However they are worded, all statements below give machine-learned estimates of the named method's results, not calculations or measurements. Some random noise has been added.

If ML-predicted HSE06 is used for interstitial Na adjacent to one Br atom in place of a host As atom in In0.5Ga0.5As, with In and Ga in alternate (001) planes (the real alloy is mostly random), the resulting defect-pair binding energy (all species neutral, positive for attraction) is 0.69 eV.
For the binding energy (neutral pair relative to its separate neutral parts, positive if bound) of an extra Zr atom between lattice sites next to C at an interstitial site in SiC (F-43m), ML-predicted HSE06 yields about 2.4 eV.
Note on Na at an interstitial site and the Au_i defect in adjacent positions in the Si2N2O lattice: neutral-state binding energy with ML-predicted HSE06 is 3.6 eV.
Evaluating the neutral complex binding energy for the Br-on-Se substitution adjacent to one B atom adsorbed on the sheet in monolayer WSe2 with ML-predicted HSE06 gives 1.3 eV.
Using ML-predicted HSE06, we find that the neutral-state binding energy for the Cr-on-Zr substitution with interstitial F as its nearest neighbour in ZrO2 is about 1.7 eV.
